We used a machine-learned model to estimate what the named method would give for every value below; these are not calculations or measurements. Some random noise has been added.

In this work, the binding energy (energy released when two neutral defects form a neutral pair) for an extra W atom between lattice sites in the first coordination shell of a single Cl interstitial in cubic BN at the ML-predicted HSE06 level is 4.84 eV.
The ML-predicted HSE06 neutral-pair binding energy (positive when the pair is more stable than its separate neutral parts) for Sr at a site normally held by Ge next to an interstitial F atom in quartz-type GeO2 is 2.07 eV.
Evaluating the binding energy (separated minus paired, all defects neutral) for H on the S sublattice paired with one Sc atom in an interstitial position at nearest-neighbour distance in ZnS (F-43m) with ML-predicted HSE06 gives about 2.6 eV.
With the ML-predicted HSE06 functional, the defect binding energy (pair and separate parts all uncharged, positive means bound) for the H-on-O substitution and substitutional P on the O site on neighbouring sites in cuprite Cu2O works out to 0.54 eV.
Q: What is the ML-predicted HSE06 pair binding energy for AlN with substitutional Co on the Al site sitting right next to one Cr atom in place of a host Al atom (remark: all defects neutral)? A: 1.3 eV.
The defect-defect binding energy for substitutional O on the C site and substitutional Cl on the C site on neighbouring sites in C (Fd-3m) (remark: all defects neutral), according to ML-predicted HSE06, is about 6.6 eV.
Method: ML-predicted HSE06; property: binding energy (drop in energy from two distant neutral defects to one neutral pair); structure: S occupying one O site immediately neighbouring the O monovacancy in wurtzite ZnO; value: about -0.06 eV.
Note that the ML-predicted HSE06 pairing energy (isolated neutral defects minus neutral pair, positive if bound) for a single Mo vacancy paired with Mg substituting for Mo at nearest-neighbour distance in monolayer MoS2 is 0.5 eV.
Applied to an extra Ni atom between lattice sites captured by the V_O defect in polar orthorhombic HfO2, ML-predicted HSE06 gives the complex binding energy (sum of the two neutral formation energies minus that of the neutral pair) as 2.2 eV.
Question: For the nearest-neighbour configuration of H substituting for O and one Cu atom in an interstitial position in hexagonal La2O3, what is the binding energy (neutral pair relative to its separate neutral parts, positive if bound) in ML-predicted HSE06? Answer: about 2.7 eV.
In this work, the pair binding energy (neutral charge states, negative if unbound) for the Sc adatom and the Hf adatom in adjacent positions in the monolayer MoS2 lattice at the ML-predicted HSE06 level is 1.2 eV.
For the pair binding energy for rutile GeO2 with interstitial Cu sitting right next to the As-on-Ge substitution (remark: all defects neutral), the ML-predicted HSE06 value is about 0.62 eV.
Evaluating the pairing energy (isolated neutral defects minus neutral pair, positive if bound) for the 1NN complex of the Se_O substitutional defect with the S_O substitutional defect in MgO (Fm-3m) with ML-predicted HSE06 gives about -0.4 eV.
Question: For a pair of adjacent defects in monolayer WS2 comprising an added Hf atom on top of the layer and an added Zn atom on top of the layer, what is the neutral-pair binding energy (positive when the pair is more stable than its separate neutral parts) in ML-predicted HSE06? Answer: about 1.2 eV.
In the ML-predicted HSE06 description of an empty Zn lattice site paired with Re at a site normally held by Zn at nearest-neighbour distance in ZnSe (remark: all defects neutral), the binding energy is 2.69 eV.
For Te at a site normally held by S as a nearest neighbour of Fe substituting for Zn in zinc-blende ZnS (remark: all defects neutral), ML-predicted HSE06 gives the defect-pair binding energy as 0.6 eV.
Based on ML-predicted HSE06, the binding energy (separated minus paired, all defects neutral) for a single Al atom replacing Sn and the Be-on-Sn substitution side by side in litharge-type SnO is estimated at 0.6 eV.
As for the 1NN complex of Mg at a site normally held by Si with Ti occupying one Si site in 3C-SiC (remark: all defects neutral), the defect-pair binding energy with ML-predicted HSE06 comes out at 0.6 eV.
